| Compound | Symmetry | Case | Method | Remark | Result |
|---|---|---|---|---|---|
| TiTaMo2 | P-1 | - | ML-r2SCAN | - | predicted electronic band gap 0.00 eV |
| AlGaN (Al fraction 0.1875)–InAlN (In fraction 0.0625) heterointerface on a (10−10) AlN substrate | - | - | ML-HSE06 + SOC | this method failed a lab check | valence band offset ΔEv (positive if lower in In0.0625Al0.9375N) 0.59 eV |
| Bi2MgSnO6 | P2_1/c, no. 14 | Bi antisite on the Mg site, under the most favorable growth conditions for the defect | ML-r2SCAN with HSE06 band edges | further charges may be stable | energy of defect formation with the Fermi level at the gap centre 1.06 eV |
| γ-AgI(111)B deposited on rhombohedral SmSI(0001) | - | - | ML-r2SCAN+rVV10 with HSE06 band edges | 4f levels left out | valence band offset ΔEv (positive if lower in SmSI) 1.20 eV |
| melt-quenched amorphous WO3–Lu2O3 (75.8 mol% WO3, 24.2 mol% Lu2O3) | - | - | ML-r2SCAN+rVV10 | a learned potential made the glass | formation energy per atom -2.74 eV/atom |
| Hf4GaSn2N2 | P-6m2, no. 187 | - | ML-r2SCAN | - | ΔEf -1.00 eV/atom |
| Rh7Pt2 | C2/m | (101) surface | ML-RPBE | - | E_ads(S) from RPBE -1.97 eV |
| Cs2LiScI6 | Fm-3m, no. 225 | - | ML-r2SCAN+rVV10 | - | electron effective mass m* 2.30 m0 |